Machine-learning estimates for materials that may not exist (not calculations):

We ran ML-r2SCAN on (Po,Eu)O_x-inserted amorphous SiO2/HfO2 (inserted cations: 75% Po, 25% Eu) (remark: a learned potential made the glass; this method failed a lab check; the HfO2 is largely crystalline) and found that its threshold voltage shift is -0.819 V.
We ran ML-r2SCAN on (Ge,Mo)O_x-inserted amorphous SiO2/HfO2 (inserted cations: 50% Ge, 50% Mo) (remark: a learned potential made the glass; this method failed a lab check; the HfO2 is largely crystalline) and found that its threshold voltage shift is -0.189 V.